melt-quenched amorphous Ag6P49Se45 was studied in ML-r2SCAN with HSE06's shift (remark: a learned potential made the glass; this method failed a lab check), where its predicted Tauc band gap equals 1.28 eV.
melt-quenched amorphous Ge19Se41Te40 was studied in ML-r2SCAN with HSE06's shift (remark: a learned potential made the glass; this method failed a lab check), where its predicted Tauc band gap equals 1.00 eV.
Within ML-r2SCAN with HSE06's shift, melt-quenched amorphous ZrHfSiAlOxNy (Zr:Hf:Si:Al = 40:29:16:15, O:N = 77:23) (remark: a learned potential made the glass; this method failed a lab check) is found to have a predicted Tauc band gap of 3.90 eV.
Within ML-r2SCAN with HSE06's shift, melt-quenched amorphous As6Ge11Te83 (remark: a learned potential made the glass; this method failed a lab check) is found to have a predicted Tauc band gap of 0.58 eV.
melt-quenched amorphous SiYHfOxNy (Si:Y:Hf = 50:28:22, O:N = 76:24) was studied in ML-r2SCAN with HSE06's shift (remark: a learned potential made the glass; this method failed a lab check), where its predicted Tauc band gap equals 4.56 eV.
melt-quenched amorphous AlZrOxNy (Al:Zr = 57:43, O:N = 59:41) was studied in ML-r2SCAN with HSE06's shift (remark: a learned potential made the glass; this method failed a lab check), where its predicted Tauc band gap equals 3.64 eV.
Within ML-r2SCAN with HSE06's shift, a-As16Ni65Pb19 (remark: a learned potential made the glass; this method failed a lab check) is found to have a predicted Tauc band gap of 2.43 eV.
amorphous Sn67Al18Ge10In5 oxide was studied in ML-r2SCAN with HSE06's shift (remark: a learned potential made the glass; this method failed a lab check), where its predicted Tauc band gap equals 2.57 eV.
melt-quenched amorphous BSiTiOxNy (B:Si:Ti = 66:22:12, O:N = 57:43) was studied in ML-r2SCAN with HSE06's shift (remark: a learned potential made the glass; this method failed a lab check), where its predicted Tauc band gap equals 3.69 eV.
amorphous Sr73Co27 oxide was studied in ML-r2SCAN with HSE06's shift (remark: a learned potential made the glass; this method failed a lab check), where its predicted Tauc band gap equals 3.73 eV.
Within ML-r2SCAN with HSE06's shift, melt-quenched amorphous GaHfZnSiOxNy (Ga:Hf:Zn:Si = 60:19:12:9, O:N = 92:8) (remark: a learned potential made the glass; this method failed a lab check) is found to have a predicted Tauc band gap of 3.84 eV.
melt-quenched amorphous Si0.85W0.15O2.15 was studied in ML-r2SCAN with HSE06's shift (remark: a learned potential made the glass; this method failed a lab check), where its predicted Tauc band gap equals 4.92 eV.
Within ML-r2SCAN with HSE06's shift, melt-quenched amorphous AlHfOxNy (Al:Hf = 90:10, O:N = 50:50) (remark: a learned potential made the glass; this method failed a lab check) is found to have a predicted Tauc band gap of 4.17 eV.
Within ML-r2SCAN with HSE06's shift, melt-quenched amorphous Si0.64Ca0.36O1.64 (remark: a learned potential made the glass; this method failed a lab check) is found to have a predicted Tauc band gap of 6.52 eV.
Within ML-r2SCAN with HSE06's shift, melt-quenched amorphous B0.67La0.24Zr0.09O1.545 (remark: a learned potential made the glass; this method failed a lab check) is found to have a predicted Tauc band gap of 6.10 eV.
Within ML-r2SCAN with HSE06's shift, melt-quenched amorphous Si0.45Li0.38B0.17O1.345 (remark: a learned potential made the glass; this method failed a lab check) is found to have a predicted Tauc band gap of 6.91 eV.